Surrogate-model predictions for possibly hypothetical materials (not simulated directly).

Within ML-r2SCAN+U+rVV10, the (0001) surface of CsYMnCl6 (P312) is found to have a height of occupied surface states above the valence-band maximum (VBM) of 0.217 eV. Within ML-r2SCAN+U+rVV10, the (103) Fe2Ca3O5F2 surface (I4/mmm) is found to have a height of occupied surface states above the valence-band maximum (VBM) of 0.225 eV. the (001) bismuth orthoarsenate surface (P21/m) was studied in ML-r2SCAN+rVV10, where its height of occupied surface states above the valence-band maximum (VBM) equals 0.272 eV. Within ML-r²SCAN, the (011) surface plane of scandium phosphide (ScP5) (P21/m) is found to have a height of occupied surface states above the valence-band maximum (VBM) of 0.277 eV. The (011) surface plane of magnesium chromate(VI) (P21/c) was studied in ML-r²SCAN, where its height of occupied surface states above the valence-band maximum (VBM) equals 0.370 eV. the (10-1) Na3HoP2O8 surface (P21/m) was studied in ML-r²SCAN, where its height of occupied surface states above the valence-band maximum (VBM) equals 0.345 eV. The (010) surface of CaVF6 (C2/m) was studied in ML-r2SCAN+U, where its height of occupied surface states above the valence-band maximum (VBM) equals 0.446 eV. The (100) surface of BaCu(PSe4)F (P212121) was studied in ML-r²SCAN, where its height of occupied surface states above the valence-band maximum (VBM) equals 0.146 eV.